Surrogate-model predictions

Q: What does ML-predicted r²SCAN+rVV10 give for TmIn₃(110) deposited on NaMgAs(001) (remark: this method failed a lab check: work of separation)?
A: The work of separation is 0.8 J/m².

Q: What does ML-predicted r²SCAN+rVV10 give for P63/mmc WSe2(0001) on Fm-3m KBr(100)?
A: The work of separation is 0.2 J/m².

Task: estimate the ML-predicted r²SCAN+rVV10 result for TiRu(110) deposited on LiO(0001) (remark: this method failed a lab check: work of separation).
Answer: work of separation 1.6 J/m²

Q: What does ML-predicted r²SCAN+rVV10 give for MnPt(001) deposited on ZrW₂(100)?
A: The work of separation is 4.9 J/m².

Task: estimate the ML-predicted r²SCAN+rVV10 result for SnS₂(0001) deposited on PbF₄(001).
Answer: work of separation 0.2 J/m²

Q: What does ML-predicted r²SCAN+rVV10 give for trigonal GeO₂(101̄1) deposited on Rb₂PbCl₆(110)?
A: The work of separation is 0.3 J/m².

Q: What does ML-predicted r²SCAN+rVV10 give for MgAg(111) deposited on ZnSe(100) (remark: this method failed a lab check: work of separation)?
A: The work of separation is 1.2 J/m².

Task: estimate the ML-predicted r²SCAN+rVV10 result for HgCdTe₂(100) [zincblende (110)] deposited on Bi₂O₂Se(101).
Answer: work of separation 0.3 J/m²

Task: estimate the ML-predicted r²SCAN+rVV10 result for Fm-3m Yb(100) on Fm-3m Pt(111).
Answer: work of separation 4 J/m²

Q: What does ML-predicted r²SCAN+rVV10 give for HoRh(100) deposited on ZrH₂(101)?
A: The work of separation is 2.9 J/m².

Task: estimate the ML-predicted r²SCAN+rVV10 result for Ba₃SiO₅(112) deposited on Zr₃GeO₈(001).
Answer: work of separation 0.5 J/m²

Q: What does ML-predicted r²SCAN+rVV10 give for As(0001) deposited on Ca₂PI(0001) (remark: this method failed a lab check: work of separation)?
A: The work of separation is 0.2 J/m².